Q: What does ML-r2SCAN give for the (112) facet of AgCu$_{2}$PS$_{4}$ (space group I$\bar{4}$2m)?
A: The surface energy σ is 0.42 J/m².

Q: What does ML-PBEsol give for GeLa$_{2}$N$_{12}$Ti$_{7}$ (space group I4)?
A: The formation energy is -1.47 eV per atom.

Q: What does ML-r²SCAN+D3 give for glassy Ga$_{3}$Si$_{22}$Te$_{14}$S$_{61}$ (remark: a learned potential made the glass)?
A: The estimated band gap excluding tail states is 1.89 eV.

Task: estimate the ML-r²SCAN+D3 result for glassy Ge$_{8}$As$_{29}$Te$_{57}$Se$_{6}$ (remark: a learned potential made the glass).
Answer: ΔE$_{form}$ 0.09 eV per atom

Task: estimate the ML-r2SCAN result for the (112) facet of intermetallic Co$_{2}$Pt$_{3}$Sn (space group C2/m).
Answer: work function Φ 4.86 eV

Q: What does ML-r²SCAN+U give for Cu3Ga2AlO6 (space group P63/mcm)?
A: The hole effective mass is 3.23 m_0.

Task: estimate the ML-r2SCAN result for As$_{4}$In$_{4}$MgSe (space group Imm2).
Answer: electronic contribution to the dielectric constant from r2SCAN 10.1

Task: estimate the ML-HSE06 result for the lanthanum magnesium aluminum sulfide La$_{3}$MgAlS$_{7}$ (space group P6$_{3}$).
Answer: high-frequency dielectric constant 5.72

Task: estimate the ML-r²SCAN+rVV10 with HSE06 band edges result for Co$_{2}$Si(100) on PtS(100) (remark: this method failed a lab check).
Answer: barrier height Φ$_{Bn}$ 0.87 eV

Task: estimate the ML-r2SCAN result for As$_{4}$Ga$_{4}$HgS (space group R3m).
Answer: electronic contribution to the dielectric constant from r2SCAN 11.3

Task: estimate the ML-r2SCAN result for the (11$\bar{2}$0) facet of magnesium cadmium oxide MgCdO$_{2}$ (space group P3m1).
Answer: r²SCAN ΔE$_{ads}$(H) -0.31 eV

Task: estimate the ML-r²SCAN+rVV10 with HSE06 band edges result for the Au(110)/1L-α-In$_{2}$Se$_{3}$ (tetrahedral In down) contact (remark: this method failed a lab check).
Answer: barrier height Φ$_{Bn}$ 0.31 eV

Q: What does ML-r2SCAN give for RbCu2PSe4 (space group P3121) (temperature: 300)?
A: The lattice contribution to the thermal conductivity at room temperature (directional average, single isotope per element, r2SCAN + BTE) is 0.66 W/mK.

Q: What does ML-r2SCAN give for intermetallic LaIrIn$_{6}$ (space group Cmmm)?
A: The bulk modulus is 71 GPa.

Q: What does ML-r2SCAN give for amorphous Si36Y35Al29 oxide (remark: a learned potential made the glass)?
A: The ΔE$_{form}$ is -3.30 eV per atom.

Q: What does ML-r2SCAN give for B$_{2}$CRu$_{2}$Y (space group I4/mmm)?
A: The formation energy is -0.46 eV per atom.

Q: What does ML-r²SCAN with hybrid band edges give for a-Nb$_{0.7}$Mg$_{0.3}$O$_{2.05}$ on a GaN substrate (remark: a learned potential made the glass; this method failed a lab check)?
A: The CBO (insulator − the semiconductor) is 1.04 eV.

Task: estimate the ML-r2SCAN result for Ca2InS4 (space group P-1).
Answer: formation energy -1.61 eV per atom

Task: estimate the ML-HSE06 result for YAuO2 (space group R-3m).
Answer: high-frequency dielectric constant 4.65

Task: estimate the ML-r2SCAN result for the rubidium lithium niobium sulfide Rb$_{2}$LiNbS$_{4}$ (space group P$\bar{1}$) (temp. 300 K).
Answer: isotopically pure κ$_{ph}$ 0.48 W/mK

Task: estimate the ML-r²SCAN+rVV10 with HSE06 band edges result for an AlGa$_{3}$N$_{4}$(010) [wurtzite (11-20)]/TeO$_{2}$(101) junction.
Answer: VBO (film − the substrate) 0.92 eV

Task: estimate the ML-r²SCAN+rVV10 result for the (110) facet of As$_{2}$Se$_{5}$ (space group Fdd2).
Answer: ionization energy 5.63 eV

Task: estimate the ML-r²SCAN+rVV10 result for the (001) facet of magnesium cadmium zinc telluride MgCdZn$_{2}$Te$_{4}$ (space group I$\bar{4}$2m).
Answer: ionization energy 5.64 eV

Task: estimate the ML-r²SCAN+rVV10 result for LaMg$_{2}$(100) on NbAs$_{2}$(20$\bar{1}$) (remark: this method failed a lab check).
Answer: work of separation W$_{sep}$ 2.57 J/m²

Q: What does ML-r²SCAN+U give for the (10-10) surface of RbNiH3 (space group P63/mmc) (from the bulk band edges)?
A: The ionization energy is 2.77 eV.

Q: What does ML-r²SCAN+rVV10 with HSE06 band edges give for P42/mnm NiF2(110) on Fm-3m KCl(110)?
A: The VBO (film − the substrate) is -0.25 eV.

Q: What does ML-r²SCAN with HSE06 band edges give for a Te-site vacancy (V$_{\mathrm{Te}}$) in Ca$_{2}$O$_{7}$Te$_{2}$ (space group Cm) (remark: further charges may be stable)?
A: The charge-state transition level (0/+) referenced to the VBM is 1.71 eV.

Q: What does ML-r²SCAN+rVV10 give for the (107) facet of alpha-Si$_{2}$Th?
A: The surface energy σ is 1.16 J/m².

Task: estimate the ML-r2SCAN result for a-ZrO$_{2}$ with a Nb$_{3}$Zn metal gate (remark: a learned potential made the glass; this method failed a lab check).
Answer: effective gate work function φ$_{m}$,eff 3.94 eV

Q: What does ML-r²SCAN+rVV10 with HSE06 band edges give for R-3 CaSnO3(0001) on P-43m Cu3NbSe4(100)?
A: The VBO (film − the substrate) is -1.45 eV.

Q: What does ML-r2SCAN give for the (201) facet of calcium gallium silicide Ca$_{2}$Ga$_{3}$Si (space group Cm)?
A: The work function Φ is 3.23 eV.

Q: What does ML-r²SCAN+rVV10 with HSE06 band edges give for ZrPtGe(001) on Bi$_{2}$Te$_{3}$(0001) (remark: this method failed a lab check)?
A: The barrier height Φ$_{Bn}$ is -0.68 eV.